Calculated results with some random noise added

Formula  Space group  Case  Method  Remark  Result
wurtzite GaN  P63mc  Mn on Ga's site next to interstitial N  approximate HSE06  -  pairing energy for Mn_{Ga}′ + N_{i}^• -> (Mn_{Ga}-N_{i})^× (positive = bound) 1.47 eV
2H-MoS2  P63/mmc, #194  oxygen–oxygen defect pair (O_{S}–O_{S})  approximate HSE06  -  pairing energy for O_{S}^× + O_{S}^× -> (O_{S}-O_{S})^× (positive = bound) -0.25 eV
m-ZrO2  -  aluminum–calcium defect pair (Al_{Zr}–Ca_{Zr})  approximate HSE06  the host may rearrange around Al_Zr–Ca_Zr(0); the host may rearrange around Ca_Zr(0)  pairing energy for neutral pair from neutral constituents (positive = bound) 1.36 eV
cubic Sc2O3  -  zirconium–vacancy defect pair (Zr_{Sc}–V_{Sc})  approximate HSE06  the host may rearrange around Zr_Sc–v_Sc(+1)  pairing energy for Zr_{Sc}^• + V_{Sc}^× -> (Zr_{Sc}-V_{Sc})^• (positive = bound) 0.43 eV
baddeleyite-type HfO2  -  fluorine–yttrium defect pair (F_{O}–Y_{Hf})  approximate HSE06  -  pairing energy for neutral pair from neutral constituents (positive = bound) 6 eV
tungstenite (WS2)  P63/mmc, #194  vacancy–hydrogen defect pair (V_{S}–H_{i})  approximate HSE06  -  pairing energy for V_{S}^× + H_{i}^• -> (V_{S}-H_{i})^• (positive = bound) 1.5 eV
cubic ZnS  -  silver–vacancy defect pair (Ag_{Zn}–V_{S})  approximate HSE06  -  pairing energy for neutral pair from neutral constituents (positive = bound) 1.62 eV
4H-SiC  P63mc, #186  arsenic–phosphorus defect pair (As_{Si}–P_{Si})  approximate HSE06  -  pairing energy for As_{Si}^• + P_{Si}^• + 2 e⁻ -> (As_{Si}-P_{Si})^× (positive = bound) -0.17 eV
low quartz (SiO2)  -  boron–copper defect pair (B_{Si}–Cu_{i})  approximate HSE06  -  pairing energy for neutral pair from neutral constituents (positive = bound) 6.18 eV
cubic GaP  -  oxygen–zinc defect pair (O_{P}–Zn_{Ga})  approximate HSE06  -  pairing energy for O_{P}^• + Zn_{Ga}′ -> (O_{P}-Zn_{Ga})^× (positive = bound) 0.51 eV
β-Si3N4  -  oxygen–vacancy defect pair (O_{N}–V_{N})  approximate HSE06  the host may rearrange around O_N–v_N(-4); O_N–v_N(-4) may not be converged; the host may rearrange around O_N(-3); some electrons of O_N(-3) may be the host's own  pairing energy for Fermi level at the conduction band minimum (positive = bound) -0.04 eV
Si2N2O  Cmc21  B on Si's site next to P on Si's site  approximate HSE06  some electrons of B_Si–P_Si(-4) may be the host's own; B_Si–P_Si(-4) may not be converged; the host may rearrange around B_Si–P_Si(-4); some electrons of P_Si(-3) may be the host's own  pairing energy for B_{Si}′ + P_{Si}′′′ -> (B_{Si}-P_{Si})′′′′ (positive = bound) -1.73 eV
MgO  Fm-3m, #225  scandium–vacancy defect pair (Sc_{Mg}–V_{Mg})  approximate HSE06  -  pairing energy for Sc_{Mg}^• + V_{Mg}^× -> (Sc_{Mg}-V_{Mg})^• (positive = bound) 0.16 eV
ZB GaAs  -  magnesium–zinc defect pair (Mg_{Ga}–Zn_{Ga})  approximate HSE06  -  pairing energy for Mg_{Ga}′ + Zn_{Ga}′ -> (Mg_{Ga}-Zn_{Ga})′′ (positive = bound) -0.71 eV
alpha-Al2O3  R-3c  Cl on O's site next to Si on Al's site  approximate HSE06  -  pairing energy for Cl_{O}^• + Si_{Al}′ -> (Cl_{O}-Si_{Al})^× (positive = bound) 1.32 eV
c-In2O3  -  fluorine–vacancy defect pair (F_{O}–V_{In})  approximate HSE06  the host may rearrange around F_O–v_In(+2); the host may rearrange around v_In(+1)  pairing energy for F_{O}^• + V_{In}^• -> (F_{O}-V_{In})^•• (positive = bound) 0.25 eV
cubic Y2O3  Ia-3, #206  fluorine–oxygen defect pair (F_{O}–O_{i})  approximate HSE06  F_O–O_i(-1) has rearranged away from the named sites  pairing energy for F_{O}^• + O_{i}′′ -> (F_{O}-O_{i})′ (positive = bound) 1.71 eV
C  Fd-3m, #227  boron–tin defect pair (B_{C}–Sn_{C})  approximate HSE06  -  pairing energy for neutral pair from neutral constituents (positive = bound) 1.03 eV
HfSiO4  I41/amd, #141  aluminum–hydrogen defect pair (Al_{Si}–H_{i})  approximate HSE06  -  pairing energy for Al_{Si}′ + H_{i}′ -> (Al_{Si}-H_{i})′′ (positive = bound) -0.53 eV
wurtzite AlN  P63mc  Ga on Al's site next to Zn on Al's site  approximate HSE06  -  pairing energy for Fermi level at the valence band maximum (positive = bound) 0.21 eV
beta-Ga2O3  C2/m  Be on Ga's site next to Zn on Ga's site  approximate HSE06  the host may rearrange around Be_Ga–Zn_Ga(+2)  pairing energy for Be_{Ga}^• + Zn_{Ga}^• -> (Be_{Ga}-Zn_{Ga})^•• (positive = bound) 0.75 eV
wurtzite ZnO  -  indium–sodium defect pair (In_{Zn}–Na_{Zn})  approximate HSE06  a level of Na_Zn may be missing  pairing energy for neutral pair from neutral constituents (positive = bound) 2.84 eV
diamond-cubic Ge  -  aluminum–aluminum defect pair (Al_{Ge}–Al_{Ge})  approximate HSE06  -  pairing energy for Al_{Ge}′ + Al_{Ge}′ + h⁺ -> (Al_{Ge}-Al_{Ge})′ (positive = bound) -0.99 eV
rutile TiO2  P42/mnm, #136  gallium–hydrogen defect pair (Ga_{Ti}–H_{i})  approximate HSE06  sensitive to the host's soft mode  pairing energy for neutral pair from neutral constituents (positive = bound) 2.25 eV
diamond cubic Si  Fd-3m  As on Si's site next to Sb on Si's site  approximate HSE06  -  pairing energy for As_{Si}^• + Sb_{Si}^• -> (As_{Si}-Sb_{Si})^•• (positive = bound) -0.52 eV
zinc-blende InP  -  cadmium–vacancy defect pair (Cd_{In}–V_{P})  approximate HSE06  -  pairing energy for Cd_{In}′ + V_{P}^• -> (Cd_{In}-V_{P})^× (positive = bound) 0.77 eV
2H-WSe2  -  phosphorus–rhenium defect pair (P_{Se}–Re_{W})  approximate HSE06  the donor level of Re_W is probably too deep  pairing energy for P_{Se}′ + Re_{W}^• -> (P_{Se}-Re_{W})^× (positive = bound) 0.75 eV
ZnGaInO4  P2/m, #10  aluminum–fluorine defect pair (Al_{Ga}–F_{i}), an ordered alloy  approximate HSE06  Al_Ga–F_i(+1) can rearrange into a lower defect; Al_Ga–F_i can rearrange into a lower defect; F_i(+1) can rearrange into a lower defect; F_i can rearrange into a lower defect  pairing energy for Al_{Ga}^× + F_{i}^• -> (Al_{Ga}-F_{i})^• (positive = bound) 0.48 eV
ZrHfO4  Pc, #7  oxygen–zirconium divacancy (V_{O}–V_{Zr}), an ordered alloy  approximate HSE06  the host may rearrange around v_O–v_Zr(0); v_Zr(0) can rearrange into a lower defect; the host may rearrange around v_Zr(0); v_Zr can rearrange into a lower defect  pairing energy for neutral pair from neutral constituents (positive = bound) 6.33 eV
zinc-blende ZnSe  F-43m  In on Zn's site next to a vacancy of Se  approximate HSE06  -  pairing energy for neutral pair from neutral constituents (positive = bound) 1.47 eV
tetragonal TiSrO3  I4/mcm, #140  aluminum–scandium defect pair (Al_{Ti}–Sc_{Ti})  approximate HSE06  sensitive to the host's soft mode; the perfect host can distort, which the reference lacks; the host may rearrange around Al_Ti–Sc_Ti(0)  pairing energy for Al_{Ti}^• + Sc_{Ti}′ -> (Al_{Ti}-Sc_{Ti})^× (positive = bound) 0.53 eV
hexagonal BN  -  carbon–carbon defect pair (C_{N}–C_{N})  approximate HSE06  -  pairing energy for neutral pair from neutral constituents (positive = bound) 0.05 eV